Task: estimate the ML-r2SCAN+rVV10 result for monoclinic C₁₂H₁₃BrO₃ [P2₁, no. 4].
Answer: shear modulus G 5.3 GPa

Q: What does ML-r2SCAN meta-GGA give for mazorite (Ba₃(PO₄)₂)?
A: The shear modulus G is 39.4 GPa.

Q: What does ML-r2SCAN+rVV10 give for trigonal LiAsSeO₆ [P312, no. 149]?
A: The shear modulus G is 55 GPa.

Q: What does ML-r2SCAN meta-GGA give for Zr4Fe2Co2SiGe [Pm]?
A: The shear modulus G is 70 GPa.

Task: estimate the ML-r2SCAN meta-GGA result for rhombohedral Sc₄NiPd₂ [R3̄m, no. 166].
Answer: shear modulus G 34.7 GPa

Task: estimate the ML-r2SCAN+rVV10 result for trigonal Lu₃BiSe₂ [P3̄m1, no. 164].
Answer: shear modulus G 41.3 GPa

Q: What does ML-r2SCAN meta-GGA give for monoclinic Ca₂SrZn [P2₁/m, no. 11]?
A: The shear modulus G is 9.3 GPa.

Task: estimate the ML-DFT (PBEsol) result for trigonal LuGa₃S₆ [P3̄, no. 147].
Answer: shear modulus G 16.0 GPa

Task: estimate the ML-r2SCAN meta-GGA result for orthorhombic Ca₂WSi₂ [Immm, no. 71].
Answer: shear modulus G 49 GPa

Q: What does ML-r2SCAN meta-GGA give for orthorhombic Ni₅CuAl₆ [Cmmm, no. 65]?
A: The shear modulus G is 83 GPa.

Task: estimate the ML-r2SCAN+rVV10 result for monoclinic C₇H₁₅NO₃ [P2₁, no. 4].
Answer: shear modulus G 7.0 GPa

Task: estimate the ML-r2SCAN+rVV10 result for orthorhombic NiP₃NOF₁₈ [Pmc2₁, no. 26].
Answer: shear modulus G 9.0 GPa

Task: estimate the ML-r2SCAN meta-GGA result for orthorhombic SrFeC₂ [Amm2, no. 38].
Answer: shear modulus G 61 GPa

Task: estimate the ML-r2SCAN meta-GGA result for trigonal MgTiWO₆ [P3̄1c, no. 163].
Answer: shear modulus G 76 GPa

Task: estimate the ML-r2SCAN+rVV10 result for trigonal KBi₂CuSe₄ [P3₁21, no. 152].
Answer: shear modulus G 18.8 GPa

Task: estimate the ML-r2SCAN+U result for GeO(ON) [Cmce].
Answer: shear modulus G 18.0 GPa

Q: What does ML-r2SCAN meta-GGA give for hexagonal SrNi₆Si₄ [P6̄m2, no. 187]?
A: The shear modulus G is 69 GPa.

Q: What does ML-r2SCAN meta-GGA give for tetragonal ordered Sr₀.₇₅Ba₀.₂₅ [I4/mmm, no. 139]?
A: The shear modulus G is 6.2 GPa.

Q: What does ML-r2SCAN meta-GGA give for Gd8InLa7O24 [P-1]?
A: The shear modulus G is 59 GPa.

Task: estimate the ML-DFT (PBEsol) result for Rh4SnC3 [P63/mmc].
Answer: shear modulus G 91 GPa

Q: What does ML-r2SCAN+rVV10 give for orthorhombic Sr₂AgTe₃ [Cmcm, no. 63]?
A: The shear modulus G is 12.5 GPa.

Task: estimate the ML-r2SCAN meta-GGA result for orthorhombic Re₅Co [Cmmm, no. 65].
Answer: shear modulus G 165 GPa

Task: estimate the ML-r2SCAN meta-GGA result for Li2ZrAg [Fm-3m].
Answer: shear modulus G 20.1 GPa

Q: What does ML-r2SCAN meta-GGA give for orthorhombic La₁₂Ti₃Al₉Si₈ [Cmcm, no. 63]?
A: The shear modulus G is 46.5 GPa.